Estimated by a model fitted to DFT

Task: estimate the ML-predicted HSE06 result for a complex of tellurium at an oxygen site and zirconium at a hafnium site in monoclinic HfO2 (remark: shallow levels aren't counted).
Answer: transition level for +6/+4 relative to the VBM 0.89 eV

Task: estimate the estimated HSE06 result for a nearest-neighbor pair of Te substituting for O and Al replacing an In atom in bixbyite In2O3 (remark: shallow levels aren't counted).
Answer: +6/+4 thermodynamic level (from VBM) 0.6 eV

Q: What does surrogate HSE06 give for the Hf_Si-Cr_i pair in low quartz (SiO2) (remark: shallow levels aren't counted)?
A: The E(+2/+1) − E_VBM is 2.39 eV.

Task: estimate the estimated HSE06 result for a P_N substitution next to a chlorine interstitial in w-AlN (remark: shallow levels aren't counted).
Answer: +3/+2 thermodynamic level (from VBM) 0.4 eV

Task: estimate the ML-predicted HSE06 result for a complex of silver on the carbon site and interstitial fluorine in cubic diamond (C) (remark: shallow levels aren't counted).
Answer: ε(0/-1) referenced to the valence band edge 1.86 eV

Q: What does ML-estimated HSE06 give for a vacant O site and the As_O substitutional defect side by side in Hf0.5Zr0.5O2 in hafnia's polar orthorhombic form, with Hf and Zr in alternate (001) planes (remark: shallow levels aren't counted)?
A: The ε(0/-1) above the valence band maximum is 4.27 eV.

Task: estimate the surrogate HSE06 result for the Hf vacancy paired with a single Al atom replacing Hf at nearest-neighbour distance in HfSiO4 (space group I41/amd) (remark: shallow levels aren't counted).
Answer: ε(-1/-3) above the valence band maximum 1.99 eV

Q: What does surrogate HSE06 give for the In_Be substitutional defect with a single Cr interstitial as its nearest neighbour in wurtzite BeO (remark: shallow levels aren't counted)?
A: The +1/0 ionization level above the VBM is 6.89 eV.

Task: estimate the ML-estimated HSE06 result for Li on B's site next to Se on N's site in hexagonal BN (remark: shallow levels aren't counted).
Answer: position of the 0/-1 level above the VBM 2.02 eV

Q: What does ML-HSE06 give for Be on Al's site next to S on O's site in corundum (Al2O3) (remark: shallow levels aren't counted)?
A: The location of ε(+1/0) above the valence band edge is 2.25 eV.

Q: What does ML-HSE06 give for Li at an interstitial site directly beside a single Ga interstitial in β-Ga2O3 (remark: shallow levels aren't counted)?
A: The transition level for +4/+2 relative to the VBM is 3.21 eV.

Task: estimate the surrogate HSE06 result for La on Ga's site next to Zn on Ga's site in zinc-blende GaAs (remark: shallow levels aren't counted).
Answer: transition level for 0/-1 relative to the VBM 0.1 eV

Q: What does surrogate HSE06 give for interstitial C next to interstitial Li in zinc-blende CdTe (remark: shallow levels aren't counted)?
A: The transition level above valence band (+3/+1) is 0.09 eV.

Task: estimate the estimated HSE06 result for Y on Ca's site next to a vacancy of F in fluorite CaF2 (remark: shallow levels aren't counted).
Answer: (+2/+1) level measured from the valence band maximum 6.73 eV

Task: estimate the ML-predicted HSE06 result for beryllium at a silicon site next to sulfur in place of one silicon atom in 3C-SiC (remark: shallow levels aren't counted).
Answer: +1/0 charge-state transition energy above the VBM 0.37 eV

Task: estimate the ML-predicted HSE06 result for the Hf-on-Ga substitution paired with substitutional Ta on the Ga site at nearest-neighbour distance in zinc-blende GaP (space group F-43m) (remark: shallow levels aren't counted).
Answer: energy of the +1/0 transition above the valence band top 1.9 eV

Q: What does estimated HSE06 give for Sn on the Y sublattice and a single Zn atom replacing Y side by side in C-type Y2O3 (remark: shallow levels aren't counted)?
A: The transition level above valence band (-2/-4) is 5.54 eV.

Q: What does ML-HSE06 give for the nearest-neighbour configuration of a single O interstitial and the H interstitial in 2H-WSe2 (remark: shallow levels aren't counted)?
A: The thermodynamic +1/-1 level above the valence band is 0.72 eV.

Q: What does ML-estimated HSE06 give for a complex of sodium replacing a zinc atom and a H_i interstitial in zinc-blende ZnSe (remark: shallow levels aren't counted)?
A: The (0/-2) level measured from the valence band maximum is 2.28 eV.

Task: estimate the ML-estimated HSE06 result for the nearest-neighbour pair of the Sc_Si substitutional defect and the C-on-Si substitution in zircon, ZrSiO4 (remark: shallow levels aren't counted).
Answer: transition level for -1/-3 relative to the VBM 6.03 eV

Q: What does ML-estimated HSE06 give for sodium substituting for magnesium next to zirconium substituting for magnesium in rock-salt MgO (remark: shallow levels aren't counted)?
A: The transition level for 0/-1 relative to the VBM is 5.96 eV.

Q: What does ML-estimated HSE06 give for interstitial Na adjacent to O at a site normally held by Zr in monoclinic ZrO2 (remark: shallow levels aren't counted)?
A: The location of ε(-3/-4) above the valence band edge is 4.98 eV.

Q: What does ML-estimated HSE06 give for interstitial Fe and the Sc-on-Sn substitution side by side in rutile SnO2 (space group P42/mnm) (remark: shallow levels aren't counted)?
A: The (+2/+1) level measured from the valence band maximum is 1.35 eV.

Q: What does ML-predicted HSE06 give for La on Ce's site next to Na on Ce's site in fluorite CeO2 (remark: shallow levels aren't counted)?
A: The -2/-4 level relative to the VBM is 1.61 eV.